ML estimates (not first-principles results).

Task: estimate the ML-r2SCAN meta-GGA result for FeIr2Ru2 (I4/mmm).
Answer: maximum magnetic moment on an individual atom 3.03 μ_B